Surrogate-model predictions (not simulated directly).

According to ML-r²SCAN, Cu2Ga7 (space group Ia-3d) has a shear modulus of 23.5 GPa.